Learned estimates of DFT results for known or invented materials (not calculations)

When CaMn7I12Cl4 (space group Cmc21) is calculated with ML-r2SCAN+rVV10 shifted to the HSE06 gap, the linear absorption coefficient (direct transitions, 589 nm) is 0 per μm.

We ran ML-r2SCAN shifted to the HSE06 gap on Zr₃SrO₄F₆ (space group C2/c) and found that its linear absorption coefficient (direct transitions, 589 nm) is 0 per μm.

We ran ML-r2SCAN+U shifted to the HSE06 gap on Mg₂AsO₄F (space group C2/c) and found that its linear absorption coefficient (direct transitions, 589 nm) is 0 per μm.

We ran ML-r2SCAN+rVV10 shifted to the HSE06 gap on Ag₃LiI₄ (space group I-42m) and found that its linear absorption coefficient (direct transitions, 589 nm) is 0 per μm.